ML-r2SCAN+rVV10 with HSE06 band edges predicts that K-site Y in K3GeBS5 in #2 (in the growth that favours it most) (remark: further charges may be stable) has a defect formation enthalpy with the Fermi energy at midgap of 2.4 eV.

ML-r2SCAN+rVV10 predicts that Cu2In2S5 in #176 has a bulk modulus K of 48 GPa.

ML-r2SCAN+rVV10 predicts that Cd2S·5H2O in #63 has a predicted band gap of 2.8 eV.

ML-r2SCAN meta-GGA gives TaMoB2 in #38 a plasma frequency of 6.2 eV.

ML-r2SCAN meta-GGA gives amorphous La39As27S24Ti10 (remark: a learned potential made the glass) a static relative permittivity of 23.

ML-HSE06+SOC gives AlAs0.875Sb0.125/AlAs0.75P0.25 on GaAs(001) (remark: this method failed a lab check) a conduction-band offset (AlAs0.75P0.25 minus AlAs0.875Sb0.125) of -0.1 eV.

ML-r2SCAN meta-GGA predicts that SrY2O4 in #122 has a predicted band gap of 4.6 eV.

an ML model of an optimally tuned hybrid with spin-orbit coupling gives RbNa2Ga3PSe8 in #114 a predicted band gap of 3.0 eV.

ML-HSE06 hybrid DFT gives C20H40Ag2N2O6P8 in #2 a predicted band gap of 4.8 eV.

an ML model of a dielectric-dependent hybrid+SOC gives β-(AlxIn1−x)2O3 (x = 0.75)/β-(AlxGa1−x)2O3 (x = 0.75) grown on β-Ga2O3(010) (remark: this method failed a lab check) a conduction-band offset (β-Al1.5Ga0.5O3 minus β-Al1.5In0.5O3) of 0.7 eV.

ML-HSE06+SOC predicts that Ge/Si0.96875Ge0.03125 on Si0.75Ge0.25(110) (remark: this method failed a lab check) has a conduction-band offset (Si0.96875Ge0.03125 minus Ge) of -0.3 eV.

ML-r2SCAN meta-GGA gives Ca2YbSiNi4Ge2 in P4/mmm a bulk modulus K of 80 GPa.

ML-r2SCAN meta-GGA predicts that a (332) slab of Sr2AgGa3 in #25 has a DFT-r2SCAN adsorption energy of atomic carbon of 3.2 eV.

ML-r2SCAN meta-GGA gives a (221) slab of Cs5BiHfO3 in #36 a valence band maximum below the vacuum level of 1.8 eV.

ML-r2SCAN meta-GGA gives a film of Al3Sr on amorphous Al2O3 (remark: a learned potential made the glass) a rigid work of separation of 1.6 J/m².

an ML model of the study of adsorption in HSE06+D4 (starting from r2SCAN's structures) gives a (110) slab of Th4Al3 in #220 an E_ads of OH (HSE06+D4) of -2.4 eV.